Machine-learning estimates, not calculations

According to ML-r2SCAN+rVV10, hexagonal magnesium (10-10) deposited on rhombohedral RbSmS<sub>2</sub> (10-14) (remark: this method failed a lab check: work of separation) has an interface separation energy of 0.73 J m-2. According to ML-r2SCAN+rVV10, cubic FeCo (110) deposited on hexagonal molybdenum disulfide (0001) (remark: this method failed a lab check: work of separation) has an interface separation energy of 1.38 J m-2.